Compound, Method, Remark, Material density [g/cm^3]
glassy As21Te46Se33, ML-r²SCAN+rVV10, a learned potential made the glass, 5.12
amorphous La45Si45Sn10 oxide, ML-r²SCAN+rVV10, a learned potential made the glass, 4.81
glassy (SnO2)0.373(Ga2O3)0.193(ZnO)0.293(In2O3)0.14, ML-r²SCAN+rVV10, a learned potential made the glass, 6.15
glassy (ZrO2)0.98(Lu2O3)0.02, ML-r²SCAN+rVV10, a learned potential made the glass, 5.68
glassy (ZrO2)0.641(La2O3)0.282(BaO)0.077, ML-r²SCAN+rVV10, a learned potential made the glass, 5.78
glassy Sb22Te33Se45, ML-r²SCAN+rVV10, a learned potential made the glass, 5.36
amorphous Hf41Zr37Ti14Y8 oxide, ML-r²SCAN+rVV10, a learned potential made the glass, 6.96
glassy (TiO2)0.557(SiO2)0.307(Bi2O3)0.136, ML-r²SCAN+rVV10, a learned potential made the glass, 4.80
glassy (La2O3)0.589(Al2O3)0.134(SiO2)0.214(B2O3)0.062, ML-r²SCAN+rVV10, a learned potential made the glass, 5.39
glassy (Ta2O5)0.63(Nb2O5)0.19(Bi2O3)0.18, ML-r²SCAN+rVV10, a learned potential made the glass, 7.14
glassy Ge3P11Te55S31, ML-r²SCAN+rVV10, a learned potential made the glass, 4.48
glassy Sn17Se61S22, ML-r²SCAN+rVV10, a learned potential made the glass, 4.08
glassy Sn9Ge19As10Se62, ML-r²SCAN+rVV10, a learned potential made the glass, 4.50
amorphous La46Al30Au24 oxide, ML-r²SCAN+rVV10, a learned potential made the glass, 6.22
amorphous Al80Ti14Y6 oxide, ML-r²SCAN+rVV10, a learned potential made the glass, 3.46
amorphous 85.2La2O3–14.8SiO2 (mol%), ML-r²SCAN+rVV10, a learned potential made the glass, 6.05
glassy Zr56Si44, ML-DFT (r2SCAN), a learned potential made the glass, 5.56
amorphous Mg72Hf28 oxide, ML-r²SCAN+rVV10, a learned potential made the glass, 5.43
amorphous P59As25Al16 oxide, ML-r²SCAN+rVV10, a learned potential made the glass, 2.91
amorphous Ni48P44Y8 oxide, ML-r²SCAN+rVV10, a learned potential made the glass, 3.73
amorphous La73Al21Ta6 oxide, ML-r²SCAN+rVV10, a learned potential made the glass, 5.94
melt-quenched amorphous Fe70Co8Si8B14, ML-DFT (r2SCAN), a learned potential made the glass, 7.26
glassy (SnO2)0.57(MgO)0.23(SiO2)0.2, ML-r²SCAN+rVV10, a learned potential made the glass, 5.14
amorphous In87Te13 oxide, ML-r²SCAN+rVV10, a learned potential made the glass, 6.69